# Properties predicted by machine learning for materials that may not exist

Calculations on Cu on Cd's site in CuCd2AlS4 (I-42m) with ML-DD-RSH-CAM (remark: further charges may be stable) yield a transition level above valence band (+1/0) of 0.85 eV.
Calculations on crystalline ReMo on amorphous ZrO2 with ML-DFT-r2SCAN (remark: a learned potential made the glass) yield a unrelaxed work of separation of 2.90 J/m².